Formula	Functional	Remark	Work of separation [J/m²]
Ia-3 In2O3(110) covered by Fm-3m KBr(110)	ML-r²SCAN+rVV10	this method failed a lab check	0.64
C2/c VS4(11-1) covered by I-42d CuBSe2(101)	ML-r²SCAN+rVV10	this method failed a lab check	0.49
Cmc2_1 Bi2SiO5(100) covered by R-3m Pt3Te4(0001)	ML-r²SCAN+rVV10	this method failed a lab check	0.39
P-3m1 Ag2BaS2(0001) covered by Cmcm BaPd(010)	ML-r²SCAN+rVV10	this method failed a lab check	1.34
Fd-3m ZnAl2S4(110) on I4/mmm Ca4Bi2O(001)	ML-r²SCAN+rVV10	this method failed a lab check	0.53
P6_3/mmc WS2(0001) covered by Fm-3m YSe(100)	ML-r²SCAN+rVV10	this method failed a lab check	0.68
P21/c MoO2(010) on R-3m NaScO2(0001)	ML-r²SCAN+rVV10	this method failed a lab check	0.63
P6_3/mmc Tc(10-11) covered by P4/nmm BiOCl(001), coincidence cell 3	ML-r²SCAN+rVV10	this method failed a lab check	0.94